Machine-learning estimates, not calculations

## polar orthorhombic HfO2 (Pca21), Be in place of one Hf atom paired with a Sc_Hf substitution
ML-HSE06 results
remark: shallow levels aren't counted
ε(-1/-3) measured down from the conduction band edge: 4.25 eV

## 3C-SiC, substitutional Co on the Si sublattice paired with a P atom occupying a C site
ML-estimated HSE06 results
remark: shallow levels aren't counted
+1/0 thermodynamic level (from VBM): 0.8 eV